# Predictions of a model fitted to DFT for materials that may not exist

We ran ML-r2SCAN with HSE06 band edges on Si(111) covered by NbAu2 (remark: this method failed a lab check) and found that its n-type SBH is 0.55 eV.